Surrogate-model predictions for known or invented materials.

MgS0.25Te0.75/CdS0.3125Te0.6875 on CdTe(001) was studied in ML-HSE06+SOC (remark: this method failed a lab check), where its valence band offset of the first layer with respect to the second layer equals -0.44 eV.